Estimates, from a fitted model

# ML-estimated band-gap energy [eV]; ML-estimated elastic modulus E [GPa]; ML-estimated ΔH_f [eV/atom]; ML-estimated fusion temperature [K]; ML-estimated heat conductivity [W m⁻¹ K⁻¹]
YbSe0.85S0.15, 1.32 90 -2.22 2104 2.3
K2Tb2Zr3O10, 4.86 180 -3.51 2341 2.5
Al2.14Si0.001Ga0.86N3, 5.07 300 -1.39 2403 29
NaScGe0.02Te1.98, 1.35 51 -1.35 1437 1.5
BeAgAs0.5P0.5, 0.83 110 -0.16 1269 2.6
MgHg1.6Zn0.4Te3, 1.05 38 -0.49 1019 0.68
ordered K0.5Rb1.5S, 2.78 22 -1.28 1031 1.6
BiCuOS0.9Se0.1 (P4/nmm), 1.05 90 -0.76 1203 0.9
ZnAlInS4, 3.46 63 -1.06 1431 2.6
RbNa2BS3, 3.51 24 -1.16 803 0.9
HoPt0.368Ni0.552Sb, 0.11 140 -1.09 1801 2.1
CsPdI3, 1.26 14 -0.88 727 0.53
In4Sb3S10, 1.72 43 -0.52 997 1.0
BaAg2Sn0.2Si0.8S4, 2.28 47 -1.02 1251 0.47
Cu2GeSe1.5S1.5, 1.32 73 -0.33 996 1.5
K4Mg(GeSe3)2, 2.48 30 -1.13 982 0.68
CH6AlF4N3, 6.74 41 -1.37 516 1.8
Na2FeBr4, 2.96 24 -1.41 733 0.9
Sn2SbS2Br3, 1.92 27 -0.59 645 0.68
Sm2BaPdO6, 2.06 160 -2.76 2151 2.0
Si0.4Ge0.6C, 2.64 390 -0.05 2107 150
tetragonal Eu2PClO4 (P4/mmm), 2.68 90 -3.14 1564 2.6
Pb0.92Sr0.08BiO2Br, 2.54 56 -1.33 1065 0.70
Na2EuZnSb2, 0.71 44 -0.71 1094 1.3
K6Ta3.52Nb0.48S22, 2.00 26 -0.99 962 1.1
Ba0.8Sr0.2AgSb, 0.70 70 -0.79 1334 1.6
TlNb2AsSe10, 1.12 34 -0.48 919 0.75
KGaS3, 2.81 30 -0.99 848 1.4
Fe2CdSe4, 0.58 39 -0.45 1092 2.8
FeSi0.4Ge0.6, 0.16 220 -0.23 1341 3.6
Bi0.77Sc0.23NbO4, 3.36 120 -2.44 1468 1.2
GaLi(NaSe3)2, 2.07 30 -0.82 726 0.72